Zn3Cu8Y3 in Immm, orthorhombic
functional: ML-r²SCAN
predicted band gap: 0.00 eV

TiMoRuTe in P4/nmm
functional: ML-r²SCAN
predicted band gap: 0.00 eV

C10H11PTaO2 in P2_1/m, monoclinic
functional: ML-r2SCAN+rVV10
predicted band gap: 1.46 eV

Mo2TiC2 in C2/c, monoclinic
functional: ML-r2SCAN+rVV10
predicted band gap: 0.00 eV

Er2MnVSi2 in P-62m
functional: ML-r²SCAN
remark: 4f levels left out
predicted band gap: 0.00 eV

BiSr2I in I-42m, tetragonal
functional: ML-r2SCAN+rVV10
predicted band gap: 1.30 eV

BiSn2Pt3 in Cmcm, orthorhombic
functional: ML-r²SCAN
predicted band gap: 0.00 eV

NbTe6Pd3S13 in Pmm2, orthorhombic
functional: ML-r2SCAN+rVV10
predicted band gap: 0.00 eV

Eu3Ge6O9N4 in P3, trigonal
functional: ML-r²SCAN
predicted band gap: 0.04 eV

Ru3Sn in Pmmn, orthorhombic
functional: ML-r²SCAN
predicted band gap: 0.00 eV

IrCuCoW in Pmmm, orthorhombic
functional: ML-r²SCAN
predicted band gap: 0.00 eV

VO5Sb in P4_2/mbc, tetragonal
functional: ML-r2SCAN+rVV10
predicted band gap: 2.23 eV

AlAu6Sc2 in P-3m1, trigonal
functional: ML-r²SCAN
predicted band gap: 0.00 eV

Ru6Sc2Si3 in P-62m, hexagonal
functional: ML-r²SCAN
predicted band gap: 0.00 eV

AlMn4Ti4 in Pmma, orthorhombic
functional: ML-r²SCAN
predicted band gap: 0.00 eV

PtVO4 in I4_1md, tetragonal
functional: ML-BEEF-vdW
predicted band gap: 0.13 eV